{"formula": "Au8ZnSb2", "sg": "C2/m", "xc": "ML-r2SCAN", "Fermi-level DOS including spin-orbit effects [per eV per atom]": 0.328}
{"formula": "Mn3NiAu12", "sg": "P4/mmm", "xc": "ML-r2SCAN", "Fermi-level DOS including spin-orbit effects [per eV per atom]": 0.386}
{"formula": "TiCo4Au", "sg": "F-43m", "xc": "ML-r2SCAN", "Fermi-level DOS including spin-orbit effects [per eV per atom]": 1.05}
{"formula": "MoPd9Ag2", "sg": "P4/mmm", "xc": "ML-r2SCAN", "Fermi-level DOS including spin-orbit effects [per eV per atom]": 0.86}